Compound  Symmetry  Case  Method  Remark  Result
K4Na6Ti5S5O10  Cmcm  interstitial S, in the growth that favours it most  ML-r²SCAN with HSE06 band edges  further charges may be stable  formation energy for E_F in the middle of the band gap 1.1 eV
S8TlV5  Cm, monoclinic  S vacancy, in the growth that favours it most  ML-r²SCAN+rVV10 with HSE06 band edges  further charges may be stable  formation energy for E_F in the middle of the band gap 1.4 eV
AsIn2P  R3m, rhombohedral  Sn dopant on an In site, in the growth that favours it most  ML-r²SCAN+rVV10 with HSE06 band edges  further charges may be stable  formation energy for E_F in the middle of the band gap -0.2 eV
BeCuGaSe3  Cm, monoclinic  Co dopant on a Be site, in the growth that favours it most  ML-r²SCAN with HSE06 band edges  further charges may be stable  formation energy for E_F in the middle of the band gap 0.0 eV
CSe  P1  Bi on Se's site, in the growth that favours it most  ML-r²SCAN+rVV10 with HSE06 band edges  further charges may be stable  formation energy for E_F in the middle of the band gap 2.0 eV
Cs3NdO3  C2/m  F on O's site  an ML model of the study of a defect (r²SCAN+rVV10, against HSE06's band edges)  further charges may be stable  defect formation energy E_f (E_F at midgap, most favorable chemical potentials) -0.3 eV
GeO4Si  P3_121, trigonal  C dopant on a Si site  an ML model of the study of a defect (r²SCAN, against HSE06's band edges, with one trapped carrier's self-interaction removed)  further charges may be stable  defect formation energy E_f (E_F at midgap, most favorable chemical potentials) 1.6 eV
CdMg3Te4  P-43m, cubic  H at an interstitial site  an ML model of the study of a defect (r²SCAN+rVV10, against HSE06's band edges)  further charges may be stable  defect formation energy E_f (E_F at midgap, most favorable chemical potentials) 2.0 eV
S4SeZn5  I-4m2, tetragonal  Sn dopant on a Zn site, in the growth that favours it most  ML-r²SCAN with HSE06 band edges  further charges may be stable  formation energy for E_F in the middle of the band gap 1.5 eV
Ge4S3Se  P-1, triclinic  N dopant on a Ge site, in the growth that favours it most  ML-r²SCAN+rVV10 with HSE06 band edges  further charges may be stable  formation energy for E_F in the middle of the band gap 2.5 eV
GePtSe  Pca2_1, orthorhombic  Ge vacancy, in the growth that favours it most  ML-r²SCAN with HSE06 band edges  further charges may be stable  formation energy for E_F in the middle of the band gap 1.7 eV
Se2Te  R-3m, rhombohedral  N dopant on a Te site, in the growth that favours it most  ML-r²SCAN+rVV10 with HSE06 band edges  further charges may be stable  formation energy for E_F in the middle of the band gap 3.0 eV